Predictions of a model fitted to DFT for real and hypothetical materials:

## amorphous La–Al–O–N (22.6 at.% La, 20.9 at.% Al, 39 at.% O and 17.5 at.% N)
ML-r²SCAN results
remark: a learned potential made the glass
static relative permittivity εr: 19.9

## amorphous La61Pd23Hf12Si4 oxide
ML-r²SCAN results
remark: a learned potential made the glass
static relative permittivity εr: 21.8

## amorphous Al–Si–B–O–N (26.3 at.% Al, 10.2 at.% Si, 2.8 at.% B, 54 at.% O and 6.7 at.% N)
ML-r²SCAN results
remark: a learned potential made the glass
static relative permittivity εr: 7.31

## amorphous Si–Zr–B–O (18.6 at.% Si, 9.3 at.% Zr, 6.5 at.% B and 65.6 at.% O)
ML-r²SCAN results
remark: a learned potential made the glass
static relative permittivity εr: 6.64

## amorphous Ta–Si–O (23.3 at.% Ta, 6.2 at.% Si and 70.5 at.% O)
ML-r²SCAN results
remark: a learned potential made the glass
static relative permittivity εr: 14.1

## amorphous SiN0.087 (mass density 2.263 g cm⁻³)
ML-r²SCAN results
remark: a learned potential made the glass
static relative permittivity εr: 16.2

## amorphous Si–Ca–O–N (33.5 at.% Si, 8.9 at.% Ca, 20.7 at.% O and 36.8 at.% N)
ML-r²SCAN results
remark: a learned potential made the glass
static relative permittivity εr: 9.2

## amorphous LaSbTe (atomic ratio La:Sb:Te = 16:22:62)
ML-r²SCAN results
remark: a learned potential made the glass
static relative permittivity εr: 34.6

## amorphous In–Ga–Sn–Si–O (16.9 at.% In, 8.6 at.% Ga, 6.8 at.% Sn, 5.3 at.% Si and 62.4 at.% O)
ML-r²SCAN results
remark: a learned potential made the glass
static relative permittivity εr: 13.0

## amorphous HfAsSe (atomic ratio Hf:As:Se = 5:3:92)
ML-r²SCAN results
remark: a learned potential made the glass
static relative permittivity εr: 9.2

## amorphous GeTe (atomic ratio Ge:Te = 35:65)
ML-r²SCAN results
remark: a learned potential made the glass
static relative permittivity εr: 28.9

## amorphous Al81Ta11La8 oxide
ML-r²SCAN results
remark: a learned potential made the glass
static relative permittivity εr: 11.2

## amorphous Al–Si–In–Sn–O (12.6 at.% Al, 10.4 at.% Si, 10.4 at.% In, 3.7 at.% Sn and 62.8 at.% O)
ML-r²SCAN results
remark: a learned potential made the glass
static relative permittivity εr: 9.5

## amorphous Ta–Ti–La–O (14.9 at.% Ta, 14.6 at.% Ti, 1.6 at.% La and 68.9 at.% O)
ML-r²SCAN results
remark: a learned potential made the glass
static relative permittivity εr: 23.9

## amorphous Hf–Al–O–N (24.4 at.% Hf, 16.2 at.% Al, 32.1 at.% O and 27.3 at.% N)
ML-r²SCAN results
remark: a learned potential made the glass
static relative permittivity εr: 18.5

## amorphous GeSiSb (atomic ratio Ge:Si:Sb = 7:6:87)
ML-r²SCAN results
remark: a learned potential made the glass
static relative permittivity εr: 31.3

## amorphous Co62Hf38 oxide
ML-r²SCAN results
remark: a learned potential made the glass
static relative permittivity εr: 16.6

## amorphous SiC1.065N1.161 (mass density 3.314 g cm⁻³)
ML-r²SCAN results
remark: a learned potential made the glass
static relative permittivity εr: 10.7

## amorphous W–Mg–O (20.8 at.% W, 8.5 at.% Mg and 70.8 at.% O)
ML-r²SCAN results
remark: a learned potential made the glass
static relative permittivity εr: 9.6

## amorphous NiN (atomic ratio Ni:N = 91:9, mass density 2.264 g cm⁻³)
ML-r²SCAN results
remark: a learned potential made the glass
static relative permittivity εr: 15.7

## amorphous Ge–Bi–O–N (29.5 at.% Ge, 5.2 at.% Bi, 62 at.% O and 3.3 at.% N)
ML-r²SCAN results
remark: a learned potential made the glass
static relative permittivity εr: 8.1

## amorphous As11Ga3Se86
ML-r²SCAN results
remark: a learned potential made the glass
static relative permittivity εr: 9.4

## amorphous GaAsSe (atomic ratio Ga:As:Se = 49:7:44)
ML-r²SCAN results
remark: a learned potential made the glass
static relative permittivity εr: 13.4

## amorphous TaAsSeS (atomic ratio Ta:As:Se:S = 29:18:43:10)
ML-r²SCAN results
remark: a learned potential made the glass
static relative permittivity εr: 16.0

## amorphous La42Sr41Zr17 oxide
ML-r²SCAN results
remark: a learned potential made the glass
static relative permittivity εr: 20.2

## amorphous Si–Al–O–N (27.7 at.% Si, 9.7 at.% Al, 47.5 at.% O and 15 at.% N)
ML-r²SCAN results
remark: a learned potential made the glass
static relative permittivity εr: 5.87

## amorphous Y–Al–Hf–O (28.6 at.% Y, 6.3 at.% Al, 4.3 at.% Hf and 60.9 at.% O)
ML-r²SCAN results
remark: a learned potential made the glass
static relative permittivity εr: 17.4

## amorphous Ge32Si16Se43Te9
ML-r²SCAN results
remark: a learned potential made the glass
static relative permittivity εr: 14.4

## amorphous Hf–Ta–Al–O (15 at.% Hf, 14.6 at.% Ta, 1.6 at.% Al and 68.8 at.% O)
ML-r²SCAN results
remark: a learned potential made the glass
static relative permittivity εr: 18.0

## amorphous Sn16.8In15Ga4.8O63.4
ML-r²SCAN results
remark: a learned potential made the glass
static relative permittivity εr: 15.0

## amorphous Si–Zr–P–O–N (23.2 at.% Si, 8 at.% Zr, 5.1 at.% P, 41.5 at.% O and 22.3 at.% N)
ML-r²SCAN results
remark: a learned potential made the glass
static relative permittivity εr: 8.4

## amorphous In22.6Sn8.4Ga7.3O61.7
ML-r²SCAN results
remark: a learned potential made the glass
static relative permittivity εr: 15.2